# A fitted model's guesses for materials that may not exist

When N on S's site in Tl2GdP2S7 in C2/m (in the growth that favours it most) is calculated with ML-r²SCAN with HSE06 band edges (remark: further charges may be stable), the formation energy with the Fermi level at midgap is 1.52 eV.
When an O vacancy (V_{O}) in Ce1 O8 Th3 in Pm-3m, cubic (growth conditions most conducive to defect formation) is calculated with ML-r²SCAN with HSE06 band edges (remark: further charges may be stable), the formation energy with the Fermi level at midgap is -1.79 eV.
We ran ML-r²SCAN with HSE06 band edges on a Pd antisite on the Zn site (Pd_{Zn}) in O4 Pd1 Zn2 in Imma, orthorhombic (growth conditions most conducive to defect formation) (remark: further charges may be stable) and found that its formation energy with the Fermi level at midgap is 0.29 eV.
We ran ML-r²SCAN with HSE06 band edges on interstitial S in AgLi2SbS4 in Pmn21 (in the growth that favours it most) (remark: further charges may be stable) and found that its formation energy with the Fermi level at midgap is 1.22 eV.
When Mg on Ga's site in Ga2SiSe in I-42d is calculated with an ML model of the study of a defect (r²SCAN, against HSE06's band edges) (remark: further charges may be stable), the formation energy of the defect with the Fermi level at mid-gap, under growth conditions that favour it is 1.71 eV.
We ran ML-r²SCAN with HSE06 band edges on Bi on the S site (Bi_{S}) in Cu1 Ge1 La3 S7 in P63, hexagonal (growth conditions most conducive to defect formation) (remark: further charges may be stable) and found that its formation energy with the Fermi level at midgap is 2.04 eV.
We ran an ML model of the study of a defect (r²SCAN, against HSE06's band edges) on interstitial H in La3BiO6 in R-3 (remark: further charges may be stable) and found that its formation energy of the defect with the Fermi level at mid-gap, under growth conditions that favour it is 0.82 eV.
We ran ML-r²SCAN with HSE06 band edges on arsenic on the bromine site in AsTeO4Br in Pnma (under the most favorable growth conditions for the defect) (remark: further charges may be stable) and found that its formation energy with the Fermi level at midgap is 3.06 eV.
When Re on the Zr site (Re_{Zr}) in O4 Sn1 Zr1 in Cmmm, orthorhombic is calculated with an ML model of the study of a defect (r²SCAN, against HSE06's band edges, with one trapped carrier's self-interaction removed) (remark: further charges may be stable), the formation energy of the defect with the Fermi level at mid-gap, under growth conditions that favour it is -0.23 eV.
When Si on the P site (Si_{P}) in Cu1 P10 in P-1, triclinic (growth conditions most conducive to defect formation) is calculated with ML-r²SCAN+rVV10 with HSE06 band edges (remark: further charges may be stable), the formation energy with the Fermi level at midgap is 1.04 eV.
When N on the Se site (N_{Se}) in Se5 Th2 in Pbcn, orthorhombic (growth conditions most conducive to defect formation) is calculated with ML-r²SCAN with HSE06 band edges (remark: further charges may be stable), the formation energy with the Fermi level at midgap is 2.48 eV.
We ran ML-r²SCAN with HSE06 band edges on interstitial O in MgTeO4 in Cmcm (in the growth that favours it most) (remark: further charges may be stable) and found that its formation energy with the Fermi level at midgap is 3.05 eV.
We ran an ML model of the study of a defect (r²SCAN, against HSE06's band edges) on Na in an interstitial position (Na_{i}) in Al1 O8 Ta1 Zr2 in P2, monoclinic (remark: further charges may be stable) and found that its formation energy of the defect with the Fermi level at mid-gap, under growth conditions that favour it is 1.50 eV.
When Mg on the In site (Mg_{In}) in Ag2 In2 S5 Zn1 in Cm, monoclinic (growth conditions most conducive to defect formation) is calculated with ML-r²SCAN with HSE06 band edges (remark: further charges may be stable), the formation energy with the Fermi level at midgap is 0.09 eV.
We ran ML-r²SCAN with HSE06 band edges on Se on the S site (Se_{S}) in Au1 S3 Sc1 Sr1 in Pmn21, orthorhombic (growth conditions most conducive to defect formation) (remark: further charges may be stable) and found that its formation energy with the Fermi level at midgap is 0.23 eV.
When Li on Zn's site in MgZn3Se4 in P-43m (in the growth that favours it most) is calculated with ML-r²SCAN with HSE06 band edges (remark: further charges may be stable), the formation energy with the Fermi level at midgap is 0.06 eV.